Estimates, from a fitted model

# ML-estimated hardness [HV]
Zr2FeSi2Os5 = 1323
CoO₄Au = 603
Ti₀.₅₁Zr₀.₄₉B₂ = 2435
Cr₃B = 1604
BiCuSe₂ = 134
Mo₀.₀₈Sc₀.₉₂ = 141
NiTbN₂ = 1026
AlTa₃ = 994
Pb2GdRhO7 [Cmcm] = 674
Pd₃AlY₂ = 566
Ti₀.₇₂W₀.₂₈C = 3527
Ca3I2O2 = 222
Ti₃O₂ = 1102
CeSn₂.₂Pb₀.₈ = 111
CSn = 1344
HfNbTaGeVC₅ = 1576